According to ML-r2SCAN meta-GGA, triclinic V₇Cr₃GaW (space group P1) has a plasma frequency of 2.43 eV.

According to an ML model of the study of adsorption in HSE06+D4 (starting from r2SCAN's structures), the (011̄8) face of rhombohedral Zr₂Ti₆Ge₄C₃N (space group R3̄m) has an adsorption energy of Cl by HSE06+D4 of -2.28 eV.

At the ML-r2SCAN+rVV10 with HSE06 band edges level, a film of BaPd (010) on cubic CdS (110) (remark: this method failed a lab check) shows an electron barrier of 0.10 eV.

At the ML-r2SCAN+rVV10 level, the hexagonal Co (0001)/Ca₃WO₆ (001) interface (remark: this method failed a lab check) shows a work of separation of 1.40 J/m².